Estimated by a model fitted to DFT

Mo(111) [Im-3m] on WSe2(0001) [P63/mmc] by ML-estimated r²SCAN+rVV10 (remark: this method failed a lab check: work of separation) -> W_sep 1.11 J/m2
Ca2Si(011) [Pnma] on Ba2NF(0001) [R-3m] by ML-estimated r²SCAN+rVV10 -> W_sep 0.8 J/m2
PdAs2(111) [Pa-3] on CdS(0001)B [P63mc] by ML-estimated r²SCAN+rVV10 (remark: this method failed a lab check: work of separation) -> W_sep 1.26 J/m2
Zr2Si(001) [I4/mcm] on LuPd(100) [Pm-3m] by ML-estimated r²SCAN+rVV10 -> W_sep 3.58 J/m2
PdAs2(111) [Pa-3] on TlInTe2(100) [I4/mcm] by ML-estimated r²SCAN+rVV10 (remark: this method failed a lab check: work of separation) -> W_sep 0.87 J/m2
ErMg(100) [Pm-3m] on BiI3(0001) [R-3] by ML-estimated r²SCAN+rVV10 (remark: this method failed a lab check: work of separation) -> W_sep 1.91 J/m2
Ni(001)–rock salt-type TiC(001) interface by ML-estimated r²SCAN+rVV10 (remark: this method has passed no lab check, and failed one on pairs that react) -> W_sep 3.56 J/m2
TaC(100) [Fm-3m] on Ag(100) [Fm-3m] by ML-estimated r²SCAN+rVV10 -> W_sep 1.74 J/m2
Pm-3m ScPd3(111) on R-3c LaAlO3(0001) by ML-estimated r²SCAN+rVV10 (remark: this method failed a lab check: work of separation) -> W_sep 1.6 J/m2
Pt3Si(11-1) [C2/m] on CuInS2(103) [I-42d] by ML-estimated r²SCAN+rVV10 (remark: this method failed a lab check: work of separation) -> W_sep 1.72 J/m2
Ta2Si(112) [I4/mcm] on CoB(001) [Pnma] by ML-estimated r²SCAN+rVV10 -> W_sep 5.32 J/m2
P63/mmc Os(0001) on R-3c GaF3(0001) by ML-estimated r²SCAN+rVV10 (remark: this method failed a lab check: work of separation) -> W_sep 1.83 J/m2
Pm-3m HoRh(110) on Fm-3m CoSi2(111) by ML-estimated r²SCAN+rVV10 -> W_sep 3.36 J/m2
Nb3Au(100) [Pm-3n] on Nb5N6(10-10) [P63/mcm] by ML-estimated r²SCAN+rVV10 -> W_sep 4.81 J/m2
I41/amd YSi2(103) on P63/mmc Be(0001) by ML-estimated r²SCAN+rVV10 -> W_sep 1.72 J/m2
AgMg(110)–GeO2(100) (rutile type) interface by ML-estimated r²SCAN+rVV10 (remark: this method failed a lab check: a work of adhesion's change between two substrates) -> W_sep 1.4 J/m2
Ru(10-10) [P63/mmc] on LiPd(10-11) [P-6m2] by ML-estimated r²SCAN+rVV10 -> W_sep 3.26 J/m2
NdSe(100) [Fm-3m] on YMg(100) [Pm-3m] by ML-estimated r²SCAN+rVV10 -> W_sep 1.28 J/m2
Sr3BiN(110) [Pm-3m] on Sr3SiO(100) [Pnma] by ML-estimated r²SCAN+rVV10 -> W_sep 1.66 J/m2
I4/mmm TiAl3(001) on Pm-3m PdCu3(111) by ML-estimated r²SCAN+rVV10 -> W_sep 3.64 J/m2
TaRu(101) [P4/mmm] on TiO2(110) [P42/mnm] by ML-estimated r²SCAN+rVV10 (remark: this method failed a lab check: work of separation) -> W_sep 2.61 J/m2
KYS2(10-14) [R-3m] on ThOTe(001) [P4/nmm] by ML-estimated r²SCAN+rVV10 -> W_sep 0.41 J/m2
R-3c Fe2O3(10-11) on R-3c Al2O3(01-12) by ML-estimated r²SCAN+rVV10 -> W_sep 2.03 J/m2
AlInAs2(100) [P-4m2] [zincblende (110)] on LaInO3(001) [Pnma] by ML-estimated r²SCAN+rVV10 -> W_sep 1.98 J/m2
Pm-3m ThTe(110) on Pm-3m SrTl(100) by ML-estimated r²SCAN+rVV10 -> W_sep 1.37 J/m2
ZrSiS(001) [P4/nmm] on NbIr3(100) [Pm-3m] by ML-estimated r²SCAN+rVV10 -> W_sep 2.5 J/m2
P4/nmm ZrSiSe(001) on P21/m Nb2Se3(10-1) by ML-estimated r²SCAN+rVV10 -> W_sep 0.3 J/m2
MnPt(110) [P4/mmm] on Bi2S3(100) [Pnma] by ML-estimated r²SCAN+rVV10 (remark: this method failed a lab check: work of separation) -> W_sep 1.43 J/m2
Ti5Si3(10-10) [P63/mcm] on Hf5Te4(110) [I4/m] by ML-estimated r²SCAN+rVV10 -> W_sep 2.45 J/m2
SrTl(110) [Pm-3m] on SrHg(110) [Pm-3m] by ML-estimated r²SCAN+rVV10 -> W_sep 1.4 J/m2
ScNi2(110) [Fd-3m] on PbTiO3(100) [P4mm] by ML-estimated r²SCAN+rVV10 (remark: this method failed a lab check: work of separation) -> W_sep 2.93 J/m2
Cmce Bi2TeO6(010) on I41/amd TiO2(112) by ML-estimated r²SCAN+rVV10 -> W_sep 1.48 J/m2